Nd4PdO7 (C2/m) / ML-r2SCAN + spin-orbit coupling / valence-band spin-splitting constant: 0.000 eV Å
BaGeN2 (No. 62) / ML-r2SCAN + spin-orbit coupling / valence-band spin-splitting constant: 0.000 eV Å
K2Ce2PaBr2Cl11 (No. 2) / ML-r2SCAN + spin-orbit coupling / valence-band spin-splitting constant: 0.000 eV Å
IrSbSe4 (No. 12) / ML-r2SCAN + spin-orbit coupling / valence-band spin-splitting constant: 0.000 eV Å